Task: estimate the ML-r²SCAN with HSE06 band edges result for TiCr2 on c-BN(110) (remark: this method failed a lab check).
Answer: ΦBn 3.14 eV

Task: estimate the ML-r²SCAN with HSE06 band edges result for a HfAl3/AlGaAs2(110) Schottky contact (remark: this method failed a lab check).
Answer: ΦBn 0.76 eV

Q: What does ML-r²SCAN with HSE06 band edges give for a Ru2B3/ZnO(10-10) Schottky contact (remark: this method failed a lab check)?
A: The ΦBn is -0.11 eV.

Q: What does ML-r²SCAN with HSE06 band edges give for Ag3In on BAs(110) (remark: this method failed a lab check)?
A: The ΦBn is 1.55 eV.

Q: What does ML-r²SCAN with HSE06 band edges give for an YRh/SiGe(100) Schottky contact (remark: this method failed a lab check)?
A: The ΦBn is 0.41 eV.

Task: estimate the ML-r²SCAN with HSE06 band edges result for La5Si3 on ZnO(0001) (remark: this method failed a lab check).
Answer: ΦBn -0.50 eV

Q: What does ML-r²SCAN with HSE06 band edges give for a ZrPt3/3C-SiC(100) Schottky contact (remark: this method failed a lab check)?
A: The ΦBn is 0.70 eV.

Q: What does ML-r²SCAN with HSE06 band edges give for a TiPt8/GaN(0001) Schottky contact (remark: this method failed a lab check)?
A: The ΦBn is 1.64 eV.

Q: What does ML-r²SCAN with HSE06 band edges give for a MgIr2/AlP(001) Schottky contact (remark: this method failed a lab check)?
A: The ΦBn is 0.63 eV.

Q: What does ML-r²SCAN with HSE06 band edges give for a V2H/diamond(111) Schottky contact (remark: this method failed a lab check)?
A: The ΦBn is 4.10 eV.

Q: What does ML-r²SCAN with HSE06 band edges give for a Na/GaN(0001) Schottky contact (remark: this method failed a lab check)?
A: The ΦBn is 0.36 eV.

Task: estimate the ML-r²SCAN with HSE06 band edges result for a NiBi2/GaN(10-10) Schottky contact (remark: this method failed a lab check).
Answer: ΦBn 1.17 eV